Rough figures, taken from calculations and perturbed at random

crystal & space group & case & method & remark & result \\
\hline
monoclinic HfO2 & P21/c & Si replacing a Hf atom & approximate HSE06 & - & transition level for 0/-1 relative to the VBM 4.83 eV \\
4H-SiC & - & Si vacancy beside F in place of one C atom & approximate HSE06 & - & transition level above valence band (0/-1) 2.25 eV \\
α-quartz SiO2 & - & first-neighbour pair formed by Zr on the Si sublattice and the C-on-Si substitution & approximate HSE06 & C_Si–Zr_Si(-2) has rearranged away from the named sites; the host may rearrange around C_Si–Zr_Si(-2) & energy of the -1/-2 transition above the valence band top 6.02 eV \\
silicon & - & nearest-neighbour configuration of the C interstitial and the Bi_Si substitutional defect & approximate HSE06 & the host may rearrange around Bi_Si–C_i(0); the host may rearrange around Bi_Si–C_i(-1) & (0/-1) level measured from the valence band maximum 0.86 eV \\
bixbyite Y2O3 & - & single N atom replacing O with the N-on-O substitution as its nearest neighbour & approximate HSE06 & - & ε(+2/+1) above the valence band maximum 2.7 eV \\
Hf0.5Zr0.5O2 in hafnia's polar orthorhombic form, with Hf and Zr in alternate (001) planes & - & F on O's site next to La on Hf's site & approximate HSE06 & - & +1/0 ionization level above the VBM 0.73 eV \\
cubic GaP & - & Ga monovacancy next to substitutional Mg on the Ga site & approximate HSE06 & Mg_Ga–v_Ga can rearrange into a lower defect & (-2/-3) level measured from the valence band maximum 1.09 eV \\
tetragonal rutile SnO2 & - & N on O's site next to interstitial H & approximate HSE06 & N_O–H_i(+5) may not be converged; the host may rearrange around N_O–H_i(+5) & transition level above valence band (+5/+2) 0.02 eV \\
alpha-quartz GeO2 & P3121 & substitutional Al on the Ge sublattice beside substitutional Al on the Ge sublattice & approximate HSE06 & the host may rearrange around Al_Ge–Al_Ge(+1); a lower state of Al_Ge–Al_Ge(+1) may be missing & +1/-1 level relative to the VBM 1.01 eV \\
zircon-type HfSiO4 & - & O vacancy & approximate HSE06 & - & transition level above valence band (0/-2) 6.69 eV \\
baddeleyite (ZrO2) & - & O monovacancy and C occupying one O site on neighbouring sites & approximate HSE06 & C_O–v_O(+8) is lower with its parts further apart; the host may rearrange around C_O–v_O(+8); C_O–v_O(+8) may not be converged; C_O–v_O(+6) may not be converged & transition level above valence band (+8/+6) 1.89 eV \\
wurtzite AlN & - & Zn on Al's site next to a vacancy of Al & approximate HSE06 & Zn_Al–v_Al can rearrange into a lower defect & (0/-1) level measured from the valence band maximum 1.74 eV \\
alpha-Al2O3 & R-3c & nearest-neighbor pair of substitutional germanium on the aluminum sublattice and carbon in place of one oxygen atom & approximate HSE06 & C_O–Ge_Al(+5) may not be converged; C_O–Ge_Al(+4) may not be converged; the host may rearrange around C_O–Ge_Al(+4) & transition level above valence band (+5/+4) 0.79 eV \\
InGaZnO4 & P2/m & vacancy of Zn next to a vacancy of Zn, an ordered alloy & approximate HSE06 & v_Zn–v_Zn(0) can rearrange into a lower defect; v_Zn–v_Zn can rearrange into a lower defect & 0/-1 charge-state transition energy above the VBM 1.64 eV \\
wurtzite ZnO & - & substitutional tin on the zinc sublattice beside silver in place of one zinc atom & approximate HSE06 & at or just beyond a band edge in HSE06 & transition level above valence band (+1/0) 2.26 eV \\
zinc-blende GaAs & F-43m & nearest-neighbour pair of the V_Ga defect and S on the As sublattice & approximate HSE06 & - & ε(0/-1) referenced to the valence band edge 0.15 eV \\
wurtzite BeO & P63mc & boron atom occupying a beryllium site beside a boron atom occupying a beryllium site & approximate HSE06 & - & 0/-1 charge-state transition energy above the VBM 7.74 eV \\
β-Ga2O3 & - & Li on Ga's site next to Zr on Ga's site & approximate HSE06 & - & position of the 0/-1 level above the VBM 0.81 eV \\
h-BN & P63/mmc & B on N's site next to Si on B's site & approximate HSE06 & B_N–Si_B(-3) may not be converged & ε(-1/-3) above the valence band maximum 5.31 eV \\
diamond-cubic Ge & Fd-3m & C atom occupying a Ge site beside substitutional C on the Ge sublattice & approximate HSE06 & - & thermodynamic 0/-1 level above the valence band -0.26 eV \\
zinc-blende InP & - & vacant In site and Mg at a site normally held by In on neighbouring sites & approximate HSE06 & Mg_In–v_In(0) can rearrange into a lower defect; the host may rearrange around Mg_In–v_In(0); Mg_In–v_In can rearrange into a lower defect & transition level above valence band (0/-3) 1.68 eV \\
2H-WSe2 & - & P at a site normally held by Se paired with Re occupying one W site at nearest-neighbour distance & approximate HSE06 & at or just beyond a band edge in HSE06 & position of the 0/-1 level above the VBM 1.96 eV \\